Estimated by a model fitted to DFT

| Formula | System | Theory | Association energy (isolated defects minus complex) for Cd_Hf²⁻ + Ti_Hf⁻ ⇌ (Cd_Hf–Ti_Hf)³⁻ [eV] |
|---|---|---|---|
| monoclinic hafnia | cadmium incorporated on the hafnium sublattice neighboring titanium incorporated on the hafnium sublattice | ML-predicted HSE06 | -0.28 |